Estimates from a network trained on simulations for materials that may not exist (not first-principles results)

When Si on N's site in Ga3AlN4 (Cm) is calculated with ML-HSE06 (remark: further charges may be stable), the (0/1-) CTL above the VBM is 2.12 eV.

When Na2CaZn3Ag2F12 (Cmcm) is calculated with ML-r2SCAN, the electron effective mass m* is 0.53 m_0.